Rough figures, taken from calculations and perturbed at random

Task: estimate the approximate HSE06 result for diffusing W interstitials in the 0 charge state in SiGe [F-43m] (ordered zinc-blende) (remark: At the highest saddle the closed shell isn't the lowest electronic state; If the spin changes on the way, to 2 unpaired electrons, the barrier in r2SCAN could be as low as 2.16 eV; If the spin changes on the way, to 2 unpaired electrons, the barrier in HSE06 could be as low as 2.18 eV; If the spin changes on the way, to 4 unpaired electrons, the barrier in r2SCAN in the smaller cell could be as low as 2.20 eV).
Answer: diffusion barrier (in all three dimensions) 3.04 eV